Neural-network predictions for known or invented materials (not first-principles results)

* orthorhombic Ga4Pd4Sm3 in Immm: ML-DFT-r2SCAN bare plasma frequency ωpl 3.8 eV
* Pmc21 ScAlN2(100) [wurtzite (11-20)] on P-3m1 La2O3(0001): ML-r2SCAN+rVV10 (remark: this method failed a lab check) separation work 1.8 J m-2
* orthorhombic Zn14Ba3Fr2P12 in Pnma, migration of the zinc interstitial, ion charge: 2, path: the easiest: ML-HSE06 on a learned potential's paths diffusion barrier 0.6 eV
* Bi6SbO12 in R-3, O migration by the vacancy mechanism, path: the easiest: ML-r2SCAN on a learned potential's paths diffusion barrier 0.9 eV